compound & symmetry & system & method & lattice thermal conductivity [W/m·K] \\
\hline
ordered Zn0.5Cd0.5Se & P3m1 & temp. 300 K & ML-r2SCAN & 5.4 \\
NaSb(VO4)2 & R-3 & at 300 K & ML-r2SCAN & 1.49 \\
Sm(SeO4)(OH) & Cm & temp. 300 K & ML-r2SCAN & 2.41 \\
CsMnSe & P1 & temp. 300 K & ML-r²SCAN+rVV10 & 0.79 \\
BeMnGd2O6 & C2/c & temp. 300 K & ML-r²SCAN+U & 4.9 \\
B1 NaH & - & temp. 300 K & ML-r2SCAN & 16.0 \\
ordered Hg0.5Cd0.5S & P-4m2 & temp. 300 K & ML-r2SCAN & 1.16 \\
Mg3Zr2TiO9 & P2_1/m & temp. 300 K & ML-r2SCAN & 5.3 \\
Sr2GaNbO6 & C2/m & temp. 300 K & ML-r2SCAN & 4.0 \\
ZnFeAlO4 & Imma & temp. 300 K & ML-r²SCAN+U & 22.2 \\
Hg2GdTaO6 & P2_1/c & temp. 300 K & ML-r2SCAN & 1.89 \\
La2Ce2Mo3O16 & P21 & at 300 K & ML-r2SCAN & 1.09 \\
Co3Cu7P4S9 & Pca21 & at 300 K & ML-r2SCAN & 2.57 \\
K2Li14Pd3S14 & Immm & temp. 300 K & ML-r2SCAN & 1.45 \\
Ca2OSe & I-42d & at 300 K & ML-r2SCAN & 4.9 \\
Ba4CoNbO8 & P-1 & temp. 300 K & ML-r²SCAN+U & 2.63 \\
Ga2SiTe & I-42d & temp. 300 K & ML-r2SCAN & 11.9 \\
CaNbSbO6 & P-31c & at 300 K & ML-r2SCAN & 5.7 \\
GaCrS3 & Pnma & temp. 300 K & ML-r2SCAN & 19.1 \\
PbCuAsO4 & P-1 & temp. 300 K & ML-r2SCAN & 1.75 \\
Ba3GaS4Cl & Pnma & temp. 300 K & ML-r²SCAN+rVV10 & 0.84 \\
Sr3AlAs3 & Cmce & at 300 K & ML-r²SCAN+rVV10 & 1.74 \\
Cd2LuRuO6 & P2_1/c & temp. 300 K & ML-r2SCAN & 3.03 \\
CaAl3Pd4F24 & Pm & at 300 K & ML-r²SCAN+U & 2.27 \\
ordered PrAl0.75Ga0.25N2 & P2/m & temp. 300 K & ML-r2SCAN & 3.06 \\
RaSrO2 & C2 & temp. 300 K & ML-r²SCAN+rVV10 & 2.22 \\
YGeSbO6 & P-31c & at 300 K & ML-r2SCAN & 13.0 \\
BeZnSi2Sb4 & I-4 & temp. 300 K & ML-r2SCAN & 36 \\
ordered BaSb4Te3.5Se3.5 & P-3m1 & temp. 300 K & ML-r²SCAN+rVV10 & 0.93 \\
Li2MgGeS4 & I-4 & temp. 300 K & ML-r2SCAN & 9.3 \\
Tb4Bi2O9 & P21/c & at 300 K & ML-r2SCAN & 2.25 \\
Hf3Ni4Sb4 & I-42m & temp. 300 K & ML-r2SCAN & 8.4 \\